1. monoclinic MgV2O6(10-1)/orthorhombic RuP2(010) interface: ML-r2SCAN+rVV10 with HSE06 band edges band offset VBM(MgV2O6) − VBM(RuP2) -2.4 eV
2. rhombohedral Ba6TaNi16Ge7Au (R3m): ML-r²SCAN formation energy -0.4 eV atom⁻¹